Estimates from a network trained on simulations for materials that may not exist (not calculations):

crystal  space group  system  method  remark  result
V2Mn4Ga3C3  C2/c  -  ML-r²SCAN  -  bulk modulus K 140 GPa
AgInSi2Sb4  I-42m  -  ML-r2SCAN+rVV10  -  modulus of rigidity (G) 23 GPa
K3Cu3Sb2  R-3m  at 300 kelvin  ML-r²SCAN  -  lattice thermal conductivity without isotope scattering 0.7 W/(m·K)
Rb2LaBiO6  C2/m  -  ML-r²SCAN  without LO-TO splitting  maximum zone-center phonon frequency (no LO-TO splitting) 724 cm^-1